Estimated by a model fitted to DFT

| compound | symmetry | system | theory | remark | result |
|---|---|---|---|---|---|
| β-silicon nitride | - | complex of a N vacancy defect and Cr at an interstitial site | ML-estimated HSE06 | shallow levels aren't counted | (+2/+1) CTL above the VBM 1.12 eV |
| tetragonal ZrSiO4 (zirconium silicate) | I4_1/amd | migration of the As interstitial, zircon-type, charge state -1 | ML-HSE06 | - | migration barrier 0.68 eV |